Neural-network predictions for materials that may not exist (not first-principles results):

Calculations on the CdS₁₋ₓTeₓ (x = 0.25)–InAs₁₋ₓPₓ (x = 0.75) heterointerface, (110) orientation, at the in-plane lattice constant of AlAs with ML-HSE06 with spin–orbit coupling (remark: this method failed a lab check) yield a valence band lineup (CdS₀.₇₅Te₀.₂₅ measured from InAs₀.₂₅P₀.₇₅) of -0.4 eV.
Calculations on GaSb/In0.5Al0.5As0.875Sb0.125 on InP(001) with ML-HSE06 with spin–orbit coupling (remark: this method failed a lab check) yield a valence band lineup (GaSb measured from In₀.₅Al₀.₅As₀.₈₇₅Sb₀.₁₂₅) of 0.9 eV.
With ML-HSE06 with spin–orbit coupling, we obtain for In0.625Al0.375P/ZnS on In0.625Al0.375P(001) (remark: this method failed a lab check) a valence band lineup (In₀.₆₂₅Al₀.₃₇₅P measured from ZnS) of 0.5 eV.
Calculations on the Hg₀.₁₈₇₅Zn₀.₃₁₂₅Cd₀.₅S–In₀.₂₅Al₀.₃₇₅Ga₀.₃₇₅As heterointerface, (001) orientation, at the in-plane lattice constant of GaAs with ML-HSE06 with spin–orbit coupling (remark: this method failed a lab check) yield a valence band lineup (Hg₀.₁₈₇₅Zn₀.₃₁₂₅Cd₀.₅S measured from In₀.₂₅Al₀.₃₇₅Ga₀.₃₇₅As) of -1.2 eV.
With ML-HSE06 with spin–orbit coupling, we obtain for the InAs–CdSe heterointerface, (001) orientation, at the in-plane lattice constant of AlAs₀.₈₇₅Sb₀.₁₂₅ (remark: this method failed a lab check) a valence band lineup (InAs measured from CdSe) of 0.9 eV.
With ML-HSE06 with spin–orbit coupling, we obtain for the In₀.₁₂₅Ga₀.₈₇₅As₀.₆₈₇₅Sb₀.₃₁₂₅–Si₁₋ₓGeₓ (x = 0.03125) heterointerface, (110) orientation, at the in-plane lattice constant of In₀.₁₂₅Ga₀.₈₇₅As (remark: this method failed a lab check) a valence band lineup (In₀.₁₂₅Ga₀.₈₇₅As₀.₆₈₇₅Sb₀.₃₁₂₅ measured from Si₀.₉₆₈₇₅Ge₀.₀₃₁₂₅) of 0.5 eV.
With ML-HSE06 with spin–orbit coupling, we obtain for the InₓGa₁₋ₓP (x = 0.1875)–In₀.₀₆₂₅Ga₀.₉₃₇₅As₀.₈₁₂₅P₀.₁₈₇₅ heterointerface, (001) orientation, at the in-plane lattice constant of GaAs (remark: this method failed a lab check) a valence band lineup (In₀.₁₈₇₅Ga₀.₈₁₂₅P measured from In₀.₀₆₂₅Ga₀.₉₃₇₅As₀.₈₁₂₅P₀.₁₈₇₅) of -0.3 eV.
Calculations on InAs/AlAs0.4375Sb0.5625 on Al0.625Ga0.375Sb(001) with ML-HSE06 with spin–orbit coupling (remark: this method failed a lab check) yield a valence band lineup (InAs measured from AlAs₀.₄₃₇₅Sb₀.₅₆₂₅) of 0.0 eV.
Calculations on the ZnO–In₀.₀₆₂₅Al₀.₃₁₂₅Ga₀.₆₂₅N heterointerface, (0001) orientation, at the in-plane lattice constant of GaN with ML-HSE06 with spin–orbit coupling (remark: this method failed a lab check) yield a valence band lineup (ZnO measured from In₀.₀₆₂₅Al₀.₃₁₂₅Ga₀.₆₂₅N) of 0.2 eV.
Calculations on the InₓAl₁₋ₓN (x = 0.125)–AlₓGa₁₋ₓN (x = 0.875) heterointerface, (101̄0) orientation, at the in-plane lattice constant of GaN with ML-HSE06 with spin–orbit coupling (remark: this method failed a lab check) yield a valence band lineup (In₀.₁₂₅Al₀.₈₇₅N measured from Al₀.₈₇₅Ga₀.₁₂₅N) of 0.1 eV.
Calculations on In0.3125Ga0.6875As0.25P0.75/Si0.53125Ge0.46875 on Si0.75Ge0.25(001) with ML-HSE06 with spin–orbit coupling (remark: this method failed a lab check) yield a valence band lineup (In₀.₃₁₂₅Ga₀.₆₈₇₅As₀.₂₅P₀.₇₅ measured from Si₀.₅₃₁₂₅Ge₀.₄₆₈₇₅) of -0.3 eV.
Calculations on In0.375Al0.625P/In0.4375Ga0.5625As on GaAs(001) with ML-HSE06 with spin–orbit coupling (remark: this method failed a lab check) yield a valence band lineup (In₀.₃₇₅Al₀.₆₂₅P measured from In₀.₄₃₇₅Ga₀.₅₆₂₅As) of -1.0 eV.
Calculations on GaAs0.9375P0.0625/ZnSe on GaAs(001) with ML-HSE06 with spin–orbit coupling (remark: this method failed a lab check) yield a valence band lineup (GaAs₀.₉₃₇₅P₀.₀₆₂₅ measured from ZnSe) of 0.9 eV.
Calculations on the AlₓGa₁₋ₓAs (x = 0.625)–In₀.₅Al₀.₁₈₇₅Ga₀.₃₁₂₅As₀.₈₁₂₅P₀.₁₈₇₅ heterointerface, (110) orientation, at the in-plane lattice constant of GaAs₀.₇₅P₀.₂₅ with ML-HSE06 with spin–orbit coupling (remark: this method failed a lab check) yield a valence band lineup (Al₀.₆₂₅Ga₀.₃₇₅As measured from In₀.₅Al₀.₁₈₇₅Ga₀.₃₁₂₅As₀.₈₁₂₅P₀.₁₈₇₅) of -0.4 eV.
With ML-HSE06 with spin–orbit coupling, we obtain for GaAs/In0.625Ga0.375As0.25P0.75 on Ge(110) (remark: this method failed a lab check) a valence band lineup (GaAs measured from In₀.₆₂₅Ga₀.₃₇₅As₀.₂₅P₀.₇₅) of 0.2 eV.
With ML-HSE06 with spin–orbit coupling, we obtain for the MgₓZn₁₋ₓO (x = 0.375)–AlₓGa₁₋ₓSb (x = 0.125) heterointerface, (0001) orientation, at the in-plane lattice constant of GaN (remark: this method failed a lab check) a valence band lineup (Mg₀.₃₇₅Zn₀.₆₂₅O measured from Al₀.₁₂₅Ga₀.₈₇₅Sb) of -2.2 eV.
With ML-HSE06 with spin–orbit coupling, we obtain for the InₓGa₁₋ₓAs (x = 0.25)–Cd₀.₀₆₂₅Mg₀.₉₃₇₅S₀.₆₈₇₅Se₀.₃₁₂₅ heterointerface, (001) orientation, at the in-plane lattice constant of InAs₀.₆₂₅P₀.₃₇₅ (remark: this method failed a lab check) a valence band lineup (In₀.₂₅Ga₀.₇₅As measured from Cd₀.₀₆₂₅Mg₀.₉₃₇₅S₀.₆₈₇₅Se₀.₃₁₂₅) of 1.9 eV.
Calculations on Si0.0625Ge0.9375/Ge on GaAs0.875P0.125(110) with ML-HSE06 with spin–orbit coupling (remark: this method failed a lab check) yield a valence band lineup (Si₀.₀₆₂₅Ge₀.₉₃₇₅ measured from Ge) of -0.1 eV.
With ML-HSE06 with spin–orbit coupling, we obtain for the Si₁₋ₓGeₓ (x = 0.28125)–Si heterointerface, (001) orientation, at the in-plane lattice constant of Ge (remark: this method failed a lab check) a valence band lineup (Si₀.₇₁₈₇₅Ge₀.₂₈₁₂₅ measured from Si) of 0.1 eV.
With ML-HSE06 with spin–orbit coupling, we obtain for the AlAs–Hg₀.₁₈₇₅Zn₀.₈₁₂₅S₀.₆₈₇₅Se₀.₁₂₅Te₀.₁₈₇₅ heterointerface, (001) orientation, at the in-plane lattice constant of GaAs (remark: this method failed a lab check) a valence band lineup (AlAs measured from Hg₀.₁₈₇₅Zn₀.₈₁₂₅S₀.₆₈₇₅Se₀.₁₂₅Te₀.₁₈₇₅) of 0.3 eV.
Calculations on the AlₓGa₁₋ₓP (x = 0.25)–HgₓMg₁₋ₓS (x = 0.125) heterointerface, (001) orientation, at the in-plane lattice constant of GaAs₀.₁₂₅P₀.₈₇₅ with ML-HSE06 with spin–orbit coupling (remark: this method failed a lab check) yield a valence band lineup (Al₀.₂₅Ga₀.₇₅P measured from Hg₀.₁₂₅Mg₀.₈₇₅S) of 1.4 eV.
With ML-HSE06 with spin–orbit coupling, we obtain for the InₓAl₁₋ₓP (x = 0.9375)–ZnSe₁₋ₓTeₓ (x = 0.9375) heterointerface, (001) orientation, at the in-plane lattice constant of In₀.₂₃₂Ga₀.₇₆₈As (remark: this method failed a lab check) a valence band lineup (In₀.₉₃₇₅Al₀.₀₆₂₅P measured from ZnSe₀.₀₆₂₅Te₀.₉₃₇₅) of -0.6 eV.
With ML-HSE06 with spin–orbit coupling, we obtain for the Si₁₋ₓGeₓ (x = 0.1875)–Si₁₋ₓGeₓ (x = 0.03125) heterointerface, (110) orientation, at the in-plane lattice constant of Si (remark: this method failed a lab check) a valence band lineup (Si₀.₈₁₂₅Ge₀.₁₈₇₅ measured from Si₀.₉₆₈₇₅Ge₀.₀₃₁₂₅) of 0.2 eV.
Calculations on InAs0.0625P0.9375/Al0.8125Ga0.1875Sb on In0.5Al0.25Ga0.25As0.3125P0.6875(001) with ML-HSE06 with spin–orbit coupling (remark: this method failed a lab check) yield a valence band lineup (InAs₀.₀₆₂₅P₀.₉₃₇₅ measured from Al₀.₈₁₂₅Ga₀.₁₈₇₅Sb) of -1.0 eV.